Estimates, from a fitted model

For each compound: ML-estimated volume per atom [Å³]; ML-estimated thermal conductivity k [W/(m K)]; ML-estimated hardness [GPa]
CdH5Ge3N2Cl3 | 16.95 1.27 1.53
Mo2P3 | 14.92 17.1 9.8
ZrCl2F6 | 17.56 1.48 1.72
Rb2B7H7IN2Cl | 14.81 1.34 1.68
Ag2Gd3Ge7 (R-3m, no. 166) | 20.4 10.5 3.85
InHo3C | 22.8 2.64 5.4
Rh3O | 12.45 22.2 4.41
EuAs2ClO9 | 14.65 2.45 3.70
K2Na3YbO4 | 16.26 2.96 3.03
MgPr2Se2O2 | 20.4 2.90 4.65
Zn2AlLiS4 | 19.72 5.0 2.78
La0.25Lu0.75Fe2Si2 | 15.34 8.7 8.0
InH6Br3N2 | 15.80 1.14 0.70
ErFeTeO6 | 12.07 4.77 8.1
TaTb | 24.1 15.7 1.88
CoLaBN | 13.14 15.0 10.3
K2Zn(SnTe3)2 | 35.2 0.59 1.19
GdCdV | 22.3 8.7 2.28
CsSmCdS3 | 28.8 1.02 1.90
Y3BaSiN4 | 16.55 3.97 9.4
Mn2B4Fe5 | 9.18 19.3 13.1
SnHfTe4 | 30.8 0.98 1.57
W3CsBr3H4 | 19.46 1.62 2.24
Hf2Rb3P5S18 | 26.2 0.94 1.69